1L-HfSe2 contacted by TiSe2; ML-r2SCAN+rVV10 with HSE06 band edges (remark: this method failed a lab check); electron barrier: 0.66 eV
monolayer PtTe2 on Sn(100); ML-r2SCAN+rVV10 with HSE06 band edges (remark: this method failed a lab check); electron barrier: 0.68 eV
monolayer SnSe2 on TiN(100); ML-r2SCAN+rVV10 with HSE06 band edges (remark: this method failed a lab check); electron barrier: 0.01 eV
1L-Bi2Te3 contacted by Rh (110); ML-r2SCAN+rVV10 with HSE06 band edges (remark: this method failed a lab check); electron barrier: -0.48 eV
monolayer α-In2Se3 (tetrahedral In down) on Co(0001); ML-r2SCAN+rVV10 with HSE06 band edges (remark: this method failed a lab check); electron barrier: 0.14 eV
1L-MoTe2 contacted by MoSi2 (110); ML-r2SCAN+rVV10 with HSE06 band edges (remark: this method failed a lab check); electron barrier: 0.51 eV
monolayer BiOCl on Sb(01-12); ML-r2SCAN+rVV10 with HSE06 band edges (remark: this method failed a lab check); electron barrier: -0.17 eV
1L-Bi2Te3 contacted by Ru (10-10); ML-r2SCAN+rVV10 with HSE06 band edges (remark: this method failed a lab check); electron barrier: -0.52 eV
1L-WSi2N4 contacted by VTe2; ML-r2SCAN+rVV10 with HSE06 band edges (remark: this method failed a lab check); electron barrier: 1.78 eV
1L-Bi2Te3 contacted by Pt (100); ML-r2SCAN+rVV10 with HSE06 band edges (remark: this method failed a lab check); electron barrier: -0.44 eV
1L-MoSi2N4 contacted by TiSe2; ML-r2SCAN+rVV10 with HSE06 band edges (remark: this method failed a lab check); electron barrier: 1.79 eV
monolayer MoSe2 on V(110); ML-r2SCAN+rVV10 with HSE06 band edges (remark: this method failed a lab check); electron barrier: 0.84 eV
1L-Bi2Se3 contacted by Td-MoTe2; ML-r2SCAN+rVV10 with HSE06 band edges (remark: this method failed a lab check); electron barrier: -0.47 eV
1L-TiS3 contacted by NbC (100); ML-r2SCAN+rVV10 with HSE06 band edges (remark: this method failed a lab check); electron barrier: 0.11 eV
1L-Sb2Te3 contacted by Pb (100); ML-r2SCAN+rVV10 with HSE06 band edges (remark: this method failed a lab check); electron barrier: -0.22 eV
1L-ZrS2 contacted by NbSe2; ML-r2SCAN+rVV10 with HSE06 band edges (remark: this method failed a lab check); electron barrier: 0.69 eV